| Compound | Space group | Case | Functional | Remark | Result |
|---|---|---|---|---|---|
| SrZrO3/PbSnO3 heterojunction, coherently strained to (001)-oriented KTa0.25Sb0.75O3 | - | - | an ML model of a dielectric-dependent hybrid + SOC | this method failed a lab check | electron barrier from the first layer into the second -1.78 eV |
| Ag2MgSnS4 | I-4, No. 82 | Sr(Ag) defect | ML-r2SCAN with HSE06 band edges | further charges may be stable | transition level above valence band (+1/0) 1.88 eV |
| SrAg4Sb2 | R-3m | (10-11) surface | ML-DFT-r2SCAN | - | work function 3.83 eV |
| Sr3Pt4Ag7(112) slab | C2/m, No. 12 | - | an ML model of the study of adsorption in HSE06 (starting from r2SCAN's structures) | - | adsorption energy of OH by HSE06 -0.47 eV |
| RbTbSe2(10-14) [R-3m] contacted by CuSe2(010) [Pnnm] | - | - | ML-r2SCAN+rVV10 with HSE06 band edges | this method failed a lab check; 4f levels left out | electron barrier 2.19 eV |
| Y7Co8Mo10W8 | R3m | (01-12) surface | ML-RPBE | - | adsorption energy of N by RPBE -2.17 eV |
| amorphous silicon yttrium oxynitride (Si0.92Y0.08O0.94N0.68) | - | - | ML-r2SCAN+rVV10 | a learned potential made the glass | Young's modulus 139 GPa |
| film of Co(0001) on SrMoO4(001) | - | - | ML-r2SCAN+rVV10 | this method failed a lab check | work of separation 0.85 J/m² |
| SrCaSi3(001) slab | Cmcm, No. 63 | - | an ML model of the study of adsorption in HSE06+D4 (starting from r2SCAN+rVV10's structures) | - | adsorption energy of CO by HSE06+D4 -0.92 eV |
| Ga4C3 | R-3m, No. 166 | - | ML-DFT-r2SCAN | - | mean lattice thermal conductivity with one isotope of each element at 300 K by the Boltzmann equation in r2SCAN 14.3 W/(m K) |
| OLi2Al5 | Immm | - | ML-DFT-r2SCAN | - | formation energy -0.62 eV per atom |
| Li2ScInSiO6 | P21/m | - | ML-DFT-r2SCAN | - | mean lattice thermal conductivity with one isotope of each element at 300 K by the Boltzmann equation in r2SCAN 6.6 W/(m K) |
| 1L SnSe/Rh(110) interface | - | - | ML-r2SCAN+rVV10 | - | unrelaxed work of separation 3.89 J/m² |
| monolayer ZrSe2 on Pt3Sn(111) | - | - | ML-r2SCAN+rVV10 | - | unrelaxed work of separation 0.99 J/m² |
| a-Hf0.44Y0.42W0.14O1.93 | - | - | ML-r2SCAN with HSE06's shift | a learned potential made the glass; this method failed a lab check | estimated Tauc gap 4.34 eV |
| Na4LiIO6 | C2/m, No. 12 | temperature: 300 | ML-DFT-r2SCAN | - | mean lattice thermal conductivity with one isotope of each element at 300 K by the Boltzmann equation in r2SCAN 2.51 W/(m K) |
| amorphous SiO2/HfO2 with an oxide layer of 75% Yb and 25% U | - | - | ML-DFT-r2SCAN | a learned potential made the glass; this method failed a lab check; the HfO2 is largely crystalline | threshold shift -0.146 V |
| Y8Sc4AlIn2N15 | P2/m | - | ML-DFT-r2SCAN | - | mean lattice thermal conductivity with one isotope of each element at 300 K by the Boltzmann equation in r2SCAN 5.3 W/(m K) |
| Ca4Zn6Cr5O25 | C2/m, No. 12 | - | ML-r2SCAN+U | - | estimated band gap 1.64 eV |
| Al3Pd3WZnGa | P-6, No. 174 | - | ML-DFT-r2SCAN | - | bulk modulus 157 GPa |
| GaAs0.0625P0.375Sb0.5625/GaSb heterojunction, coherently strained to (001)-oriented In0.35Ga0.65As | - | - | ML-HSE06 + SOC | this method failed a lab check | electron barrier from the first layer into the second 0.07 eV |
| amorphous Si52Sc48 oxynitride with 11% N | - | - | ML-DFT-r2SCAN | a learned potential made the glass | formation energy -3.04 eV/atom |
| Zn2BeO3 | Imm2 | Sc on Be's site, in the growth that favours it most | ML-r2SCAN with HSE06 band edges | further charges may be stable | formation energy with Fermi level in mid gap 0.17 eV |
| YSc4Sb5 | Immm, No. 71 | - | ML-r2SCAN+rVV10 | - | plasma frequency 2.46 eV |